Calculated results with some random noise added

- baddeleyite-type HfO2, lanthanum–lutetium defect pair (La(Hf)–Lu(Hf)): approximate hybrid DFT (HSE06) (remark: the host may rearrange around La_Hf–Lu_Hf(0)) binding energy (neutral defects, positive if bound) 1.49 eV